Rough figures, taken from calculations and perturbed at random

Calculations on a Zr_Hf substitution beside indium on the hafnium site in monoclinic HfO2 with approximate HSE06 yield a binding energy for all-neutral constituents of -0.22 eV.